Output of a DFT surrogate for known or invented materials.

Within ML-r2SCAN+rVV10, P4S4 (space group C2/c) is found to have a spacing of the two lowest CBs of 0.0 eV.